formula & functional & remark & result \\
\hline
BaO-ended cubic perovskite-structured barium titanate (001)–gallium(010) interface & ML-r2SCAN+rVV10 & this method failed a lab check & separation work 0.6 J m⁻² \\
H-terminated diamond(110)/V2B3 interface & ML-r2SCAN & - & γ_int 2.3 J m⁻² \\